These calculated values have been blurred a little, so none is exact

Crystal & Symmetry & System & Theory & Remark & Result \\
\hline
wurtzite ZnO & P63mc & Mg_Zn-S_O complex & approximate HSE06 & - & binding energy (positive if they attract) (between neutral defects) -0.05 eV \\
α-quartz SiO2 & - & interstitial Na next to Mg substituting for Si & approximate HSE06 & the host may rearrange around Mg_Si–Na_i(+2); the host may rearrange around Mg_Si(+1); a lower state of Mg_Si(+1) may be missing & energy lowering upon pairing, Mg_Si(+1) + Na_i(+1) → Mg_Si–Na_i(+2) 0.77 eV \\